Ba₅Sr₁₅La₁₂O₄ (I4/m, no. 87) by ML-HSE06 → predicted electronic band gap 0.00 eV